Machine-learning estimates, not calculations

{"compound": "3C-SiC", "system": "single Cr atom replacing C directly beside Sb occupying one C site", "method": "surrogate HSE06", "binding energy (positive if they attract) (Cr_C(+2) + Sb_C(+1) → Cr_C–Sb_C(+3)) [eV]": -0.65}
{"compound": "crystalline InGaZnO4, with Ga and Zn ordered in rows", "system": "Ge_Ga-Re_Ga pair", "method": "surrogate HSE06", "binding energy (attraction positive) for Ge_Ga(+1) + Re_Ga(+3) → Ge_Ga–Re_Ga(+4) [eV]": -0.95}
{"compound": "2H-WS2", "space_group": "P63/mmc", "system": "Zr on W's site next to interstitial vanadium (V, which isn't a vacancy)", "method": "ML-predicted HSE06", "E_bind (energy released on pairing) for Zr(W)[2−] + vanadium(i)[+] → (Zr(W)–vanadium(i))[−] [eV]": 1.41}
{"compound": "bixbyite In2O3", "space_group": "Ia-3", "system": "Ti_In substitution paired with a titanium atom occupying an indium site", "method": "estimated HSE06", "binding energy (positive if they attract) (between neutral defects) [eV]": -0.25}
{"compound": "sinoite (Si2N2O)", "system": "nearest-neighbour configuration of the B_Si substitutional defect and Sc occupying one Si site", "method": "surrogate HSE06", "pair binding energy at total charge 0 [eV]": 1.11}
{"compound": "tetragonal tin monoxide", "system": "pair made of a vanadium interstitial defect and carbon replacing oxygen", "method": "ML-estimated HSE06", "pairing energy (C_O (q = 0) + vanadium_i (q = +3) ⇌ (C_O-vanadium_i) (q = +3), positive if bound) [eV]": 0.87}
{"compound": "zinc-blende InP", "space_group": "F-43m", "system": "Ti on In's site next to interstitial vanadium (V, which isn't a vacancy)", "method": "ML-HSE", "E_b (energy cost of separating the pair) for Ti_In⁰ + vanadium_i⁺ -> (Ti_In-vanadium_i)⁺ [eV]": 0.5}
{"compound": "β-Si3N4", "system": "C on N's site next to Ta on Si's site", "method": "ML-HSE06", "binding energy (positive if they attract) (C_N(0) + Ta_Si(+1) → C_N–Ta_Si(+1)) [eV]": -0.19}